Estimated by a model fitted to DFT

With surrogate r2SCAN+rVV10, we obtain for I4/m Nb5Te4(100) on R-3m Sb(0001) an ideal work of separation (W_sep) of 0.2 J m-2.
Calculations on Pm-3m LaPd3(110) on Ama2 Sr2SnS4(010) with surrogate r2SCAN+rVV10 (remark: this method failed a lab check: work of separation) yield an ideal work of separation (W_sep) of 1.34 J m-2.
Calculations on the tungsten(100) (Im3̄m)/TiIr₃(100) (Pm3̄m) interface with surrogate r2SCAN+rVV10 yield an ideal work of separation (W_sep) of 6.36 J m-2.
With surrogate r2SCAN+rVV10, we obtain for cobalt(0001)/titanium monosilicide (001) (FeB structure) (remark: this method has passed no lab check, and failed one on pairs that react) a separation work of 3.5 J m-2.
Calculations on the ytterbium(111) (Fm3̄m)/tantalum phosphide (103) (I4₁md) interface with surrogate r2SCAN+rVV10 yield an ideal work of separation (W_sep) of 2.35 J m-2.
Calculations on the niobium phosphide (101) (I4₁md)/germanium(110) (Fd3̄m) interface with surrogate r2SCAN+rVV10 (remark: this method failed a lab check: work of separation) yield an ideal work of separation (W_sep) of 2.06 J m-2.
Calculations on P6/mmm YSi2(10-11) on P-6m2 MoP(0001) with surrogate r2SCAN+rVV10 yield an ideal work of separation (W_sep) of 4 J m-2.
With surrogate r2SCAN+rVV10, we obtain for Mo(110) on WO3(010) (monoclinic tungsten trioxide structure) (remark: this method failed a lab check: a work of adhesion's change between two substrates) a separation work of 1.95 J m-2.
With surrogate r2SCAN+rVV10, we obtain for the Nb₆C₅(111̄) (C2/m)/titanium(0001) (P6₃/mmc) interface an ideal work of separation (W_sep) of 5.06 J m-2.
Calculations on the pentaniobium trisilicide (100) (I4/mcm)/distrontium silicide (100) (Pnma) interface with surrogate r2SCAN+rVV10 (remark: this method failed a lab check: work of separation) yield an ideal work of separation (W_sep) of 1.9 J m-2.
With surrogate r2SCAN+rVV10, we obtain for the beryllium(0001) (P6₃/mmc)/tantalum monoboride (010) (Cmcm) interface an ideal work of separation (W_sep) of 4.43 J m-2.
Calculations on Pnma Ir2Si(010) on Pm-3m Ba3SnO(100) with surrogate r2SCAN+rVV10 yield an ideal work of separation (W_sep) of 2.07 J m-2.
Calculations on P4/mmm FePt(001) on I4/mmm Pt2Si(112) with surrogate r2SCAN+rVV10 yield an ideal work of separation (W_sep) of 4 J m-2.
With surrogate r2SCAN+rVV10, we obtain for Pnnm CuSe2(010) on P63/m Ti3Se4(10-10) an ideal work of separation (W_sep) of 1.42 J m-2.
Calculations on the osmium diantimonide (010) (Pnnm)/MgMoN₂(0001) (P6₃/mmc) interface with surrogate r2SCAN+rVV10 yield an ideal work of separation (W_sep) of 1.65 J m-2.
Calculations on the Pt₅Se₄(001) (P2₁/c)/tungsten(100) (Im3̄m) interface with surrogate r2SCAN+rVV10 yield an ideal work of separation (W_sep) of 3.21 J m-2.